Estimates for ideal, clean interfaces

| Crystal | Theory | Remark | Result |
|---|---|---|---|
| R-3c Ga2O3(10-11) covered by P-31m CdAs2O6(10-10) | ML-estimated r2SCAN+rVV10 | - | work of separation per unit area 1.22 J/m^2 |
| I4_1/a CaMoO4(112) covered by P-3m1 HfSe2(0001) | ML-estimated r2SCAN+rVV10 | - | work of separation per unit area 0.25 J/m^2 |
| Fm-3m InTe(100) on P42/mnm MgF2(110) | ML-estimated r2SCAN+rVV10 | this method failed a lab check: work of separation | work of separation per unit area 0.4 J/m^2 |
| P6_3/mmc BaAgP(10-12) covered by R3m GeTe(11-20) | ML-estimated r2SCAN+rVV10 | - | work of separation per unit area 1.12 J/m^2 |
| La(001) on PtSi(210) (MnP structure) | ML-estimated r2SCAN+rVV10 | this method has passed no lab check, and failed one on pairs that react | interface separation energy 3.18 J/m^2 |
| I-42d ZnSnP2(101) covered by Cmce CoGe2(110) | ML-estimated r2SCAN+rVV10 | this method failed a lab check: work of separation | work of separation per unit area 2.14 J/m^2 |
| Pt(001) on Mo2C(101) (ζ-Fe2N structure) | ML-estimated r2SCAN+rVV10 | this method has passed no lab check, and failed one on pairs that react | interface separation energy 4.57 J/m^2 |
| Fm-3m Ca(100) covered by P2_1/c Co2Al9(001) | ML-estimated r2SCAN+rVV10 | - | work of separation per unit area 1.88 J/m^2 |
| Pnma BaI2(101) covered by R-3m TlBiS2(0001) | ML-estimated r2SCAN+rVV10 | - | work of separation per unit area 0.25 J/m^2 |
| Fm-3m Cu(100) covered by Fd-3m LiZn(111) | ML-estimated r2SCAN+rVV10 | - | work of separation per unit area 2.25 J/m^2 |
| P63/mmc Cd(10-10) on I4/mcm Hf2Si(101) | ML-estimated r2SCAN+rVV10 | - | work of separation per unit area 2.28 J/m^2 |
| Pm-3m SrMg(100) on I4/mcm KN3(001) | ML-estimated r2SCAN+rVV10 | this method failed a lab check: work of separation | work of separation per unit area 0.63 J/m^2 |
| Pb(001) on BN(0001) (layered boron nitride structure) | ML-estimated r2SCAN+rVV10 | this method failed its lab check | interface separation energy 0.3 J/m^2 |
| P6_3/mmc Mg(0001) covered by I4_1/amd YSi2(103) | ML-estimated r2SCAN+rVV10 | - | work of separation per unit area 1.37 J/m^2 |
| AgMg(110) on SnO2(101) | ML-estimated r2SCAN+rVV10 | this method failed a lab check: a work of adhesion's change between two substrates | interface separation energy 2.56 J/m^2 |
| P63/mmc ScTe(10-13) on P-3m1 HfTe2(0001) | ML-estimated r2SCAN+rVV10 | - | work of separation per unit area 0.89 J/m^2 |
| Pm-3m Mg3NF3(100) on P4mm BaTiO3(100) | ML-estimated r2SCAN+rVV10 | - | work of separation per unit area 2.9 J/m^2 |
| I-42m Cu2CdSiTe4(001) covered by P-4m2 CdZnTe2(100) [zincblende (110)] | ML-estimated r2SCAN+rVV10 | - | work of separation per unit area 0.33 J/m^2 |
| Pnma BaI2(001) covered by Fm-3m ScB12(111) | ML-estimated r2SCAN+rVV10 | this method failed a lab check: work of separation | work of separation per unit area 0.57 J/m^2 |
| Mg(0001) on ThO2(110) (fluorite structure) | ML-estimated r2SCAN+rVV10 | this method failed a lab check: a work of adhesion's change between two substrates | interface separation energy 0.82 J/m^2 |
| R-3m BaSiF6(11-20) on R-3c Ga2O3(10-11) | ML-estimated r2SCAN+rVV10 | - | work of separation per unit area 0.48 J/m^2 |
| P6_3mc CdBr2(0001) [4H polytype] covered by R-3m RbTbSe2(11-20) | ML-estimated r2SCAN+rVV10 | - | work of separation per unit area 0.29 J/m^2 |
| Pm-3m FeNi3(110) covered by Pm-3m YB6(110) | ML-estimated r2SCAN+rVV10 | - | work of separation per unit area 3.93 J/m^2 |
| Im-3m Nb(110) covered by I4/m Ta4N5(001) | ML-estimated r2SCAN+rVV10 | - | work of separation per unit area 3.87 J/m^2 |